Output of a DFT surrogate (not first-principles results):

* orthorhombic TaTi3O2 [Cmcm]: ML-DFT-HSE06 estimated energy gap 0.00 eV
* rhombohedral Sr3Sb10O24 [R3m]: ML-DD-r²SCANH with spin-orbit coupling estimated energy gap 4.85 eV
* Sr2ZrO4 [P42/ncm]: ML-PBE0 estimated energy gap 5.94 eV
* monoclinic Mg9Ba6Po3N8 [Cm]: ML-DFT-HSE06 estimated energy gap 1.71 eV